ML-r2SCAN meta-GGA predicts that hexagonal Pt₂InBi (P6̄m2) has a heat of formation of -0.4 eV atom⁻¹.